triclinic Cs2MnCdIn2Cl12 [P-1, #2], (010) facet
functional: ML-r2SCAN+U+rVV10
E_surf: 0.21 J/m2

BaCdHfTe4 [Ama2], (010) surface
functional: ML-r2SCAN+rVV10
E_surf: 0.34 J/m2

triclinic Ti2Y4SiBr12 [P-1, #2], (01-1) facet
functional: ML-r2SCAN+rVV10
E_surf: 0.24 J/m2

tetragonal Pd7SbP2 [I4/mmm, #139], (114) facet
functional: ML-r2SCAN
E_surf: 0.95 J/m2

orthorhombic O3BSi [Cmcm, #63], (110) facet
functional: ML-r2SCAN+rVV10
E_surf: 0.59 J/m2

tetragonal Fr2SbH [I4mm, #107], (110) facet
functional: ML-r2SCAN
E_surf: 0.12 J/m2

tetragonal Zr28Nb4Al7GaSi8 [I4/mmm, #139], (110) facet
functional: ML-r2SCAN
E_surf: 1.94 J/m2

rhombohedral LaGeCN [R3m, #160], (11-20) facet
functional: ML-r2SCAN
E_surf: 0.81 J/m2